Estimates for ideal, clean interfaces

tetragonal NbRu (101)/matlockite-type BaHCl (001) stack; ML-r²SCAN+rVV10 (remark: this method failed a lab check: work of separation); ideal work of separation 0.76 J m⁻²
hexagonal Tc (0001)/B2 YbIn (110) stack; ML-r²SCAN+rVV10; ideal work of separation 3.08 J m⁻²
body-centered cubic Li (110)/cubic ScPt<sub>3</sub> (111) stack; ML-r²SCAN+rVV10; ideal work of separation 2.68 J m⁻²
Fm-3m Cu(110) on C2/m Hf2Te(001); ML-r²SCAN+rVV10; ideal work of separation 1.85 J m⁻²
hexagonal Ru (0001)/orthorhombic TaVO<sub>5</sub> (101) stack; ML-r²SCAN+rVV10 (remark: this method failed a lab check: work of separation); ideal work of separation 1.02 J m⁻²
cubic ScB<sub>12</sub> (110)/D03 LaMg<sub>3</sub> (100) stack; ML-r²SCAN+rVV10; ideal work of separation 3.35 J m⁻²
cubic LuMg (100)/tetragonal TaP (103) stack; ML-r²SCAN+rVV10; ideal work of separation 3.07 J m⁻²
cubic TiC (100)/orthorhombic LaAsTe (100) stack; ML-r²SCAN+rVV10 (remark: this method failed a lab check: work of separation); ideal work of separation 0.65 J m⁻²
cubic TiRu (100)/cubic MgSe (100) stack; ML-r²SCAN+rVV10 (remark: this method failed a lab check: work of separation); ideal work of separation 1.84 J m⁻²
Ba (110)/NbC (001) (rock salt structure); ML-r²SCAN+rVV10 (remark: this method has passed no lab check, and failed one on pairs that react); ideal work of separation 1.32 J m⁻²
CsCl-type HoMg (100)/anti-ThCr2Si2-type Gd<sub>2</sub>BiO<sub>2</sub> (101) stack; ML-r²SCAN+rVV10; ideal work of separation 2.45 J m⁻²
Fm-3m Pd(100) on Pmc21 AlInN2(100) [wurtzite (11-20)]; ML-r²SCAN+rVV10 (remark: this method failed a lab check: work of separation); ideal work of separation 2.55 J m⁻²
P-3m1 Sb2Te(0001) on I-42d AgInSe2(101); ML-r²SCAN+rVV10 (remark: this method failed a lab check: work of separation); ideal work of separation 0.3 J m⁻²
C2/m Pt3Si(11-1) on I-4 InPS4(100); ML-r²SCAN+rVV10 (remark: this method failed a lab check: work of separation); ideal work of separation 1.15 J m⁻²
AlB2-type YbSi<sub>2</sub> (10-11)/rhombohedral Zr<sub>3</sub>O (10-11) stack; ML-r²SCAN+rVV10; ideal work of separation 2.62 J m⁻²
cubic ZrRu (110)/B32 LiGa (111) stack; ML-r²SCAN+rVV10; ideal work of separation 2.1 J m⁻²
Pm-3m MgPd(100) on Pnma Sb2S3(100); ML-r²SCAN+rVV10 (remark: this method failed a lab check: work of separation); ideal work of separation 1.51 J m⁻²
P42/mnm TaO2(110) on P6/mmm YGa2(0001); ML-r²SCAN+rVV10; ideal work of separation 2.83 J m⁻²
cubic C (110)/orthorhombic GeS (001) stack; ML-r²SCAN+rVV10; ideal work of separation 1.65 J m⁻²
Fm-3m DyH2(111) on Cmcm ScSi(010); ML-r²SCAN+rVV10; ideal work of separation 1.49 J m⁻²
cubic Ge (110)/rhombohedral Ba<sub>3</sub>As<sub>2</sub>O<sub>8</sub> (0001) stack; ML-r²SCAN+rVV10; ideal work of separation 0.28 J m⁻²
P63/mmc Sm(0001) on P63mc AlN(10-10); ML-r²SCAN+rVV10 (remark: this method failed a lab check: work of separation); ideal work of separation 2.4 J m⁻²
orthorhombic Y<sub>3</sub>Ge<sub>4</sub> (001)/β-Co (111) stack; ML-r²SCAN+rVV10; ideal work of separation 2.84 J m⁻²
tetragonal WB (001)/cubic ZrRu (110) stack; ML-r²SCAN+rVV10; ideal work of separation 4.8 J m⁻²
Fm-3m CaF2(111) on Fm-3m Li2Se(111); ML-r²SCAN+rVV10; ideal work of separation 0.34 J m⁻²
Pb (111)/TaB (111) (CrB structure); ML-r²SCAN+rVV10 (remark: this method has passed no lab check, and failed one on pairs that react); ideal work of separation 1.92 J m⁻²
Pm-3m YPt3(100) on I-4 ZnAl2Te4(100); ML-r²SCAN+rVV10 (remark: this method failed a lab check: work of separation); ideal work of separation 2.32 J m⁻²
orthorhombic LaRh (111)/skutterudite IrAs<sub>3</sub> (110) stack; ML-r²SCAN+rVV10 (remark: this method failed a lab check: work of separation); ideal work of separation 2.5 J m⁻²
cubic Li<sub>2</sub>Te (111)/trigonal La<sub>2</sub>O<sub>3</sub> (0001) stack; ML-r²SCAN+rVV10; ideal work of separation 0.71 J m⁻²
TaN (10-11) [P-62m]/cubic ZrMo<sub>2</sub> (100) stack; ML-r²SCAN+rVV10; ideal work of separation 4.2 J m⁻²
A15 Nb<sub>3</sub>Au (111)/cubic NiAl (111) stack; ML-r²SCAN+rVV10; ideal work of separation 4.84 J m⁻²
Hf(0001) on CaO(110) (rock salt structure); ML-r²SCAN+rVV10 (remark: this method failed a lab check: a work of adhesion's change between two substrates); ideal work of separation 2.14 J m⁻²